Learned estimates of DFT results for possibly hypothetical materials

Ag3FeRh4O9 in Cmc21 was studied in ML-r2SCAN+U, where its predicted energy gap equals 1.0 eV.
silver lead iodide (AgPbI₃) in Cmc2₁ was studied in ML-r2SCAN+rVV10, where its predicted energy gap equals 2.4 eV.
Within ML-r²SCAN, Ba₃Ag₄Sb₂Te₂ in Fm3̄m is found to have a predicted energy gap of 0.5 eV.
Within ML-r²SCAN, La₁₂AlCr₄Co₁₄Pt in R3̄m is found to have a predicted energy gap of 0.0 eV.
lanthanum yttrium scandium selenide (LaYSc₂Se₄) in P2/m was studied in ML-r²SCAN, where its predicted energy gap equals 0.0 eV.
Within ML-r²SCAN, Y₄Sn₄Ge₃Pd₅ in P3̄m1 is found to have a predicted energy gap of 0.0 eV.
Within ML-r2SCAN+rVV10, Nd₅Sn₂Te₅AsSe₄ in Pmm2 (remark: 4f levels left out) is found to have a predicted energy gap of 0.0 eV.
Within ML-r²SCAN, the La-Nb-Bi compound La₃Nb₄Bi₈ in R3m is found to have a predicted energy gap of 0.0 eV.
Within ML-r²SCAN, Tm₂NpB₁₀C₄ in P1̄ (remark: 4f levels left out) is found to have a predicted energy gap of 0.0 eV.
Within ML-r2SCAN+U, copper nickel gold oxide (CuNiAuO₄) in Imma is found to have a predicted energy gap of 0.0 eV.
Within ML-r²SCAN, Sc3Ni6P2 in P-1 is found to have a predicted energy gap of 0.0 eV.
Within ML-r²SCAN, the Gd-Mo-Al compound GdMo₂Al₄ in I4/mmm is found to have a predicted energy gap of 0.0 eV.
barium vanadium oxide (Ba₃V₂O₇) in I4/mmm was studied in ML-r2SCAN+U, where its predicted energy gap equals 0.7 eV.
Within ML-r²SCAN, CaSbRh₂O₆ in R3 is found to have a predicted energy gap of 0.0 eV.
Within ML-optB86b-vdW, In3AgBi3As3Pd2 in P-3m1 is found to have a predicted energy gap of 0.0 eV.
Within ML-r²SCAN, the Ca-Ag-Sc-Al compound Ca₂AgScAl₄ in Amm2 is found to have a predicted energy gap of 0.0 eV.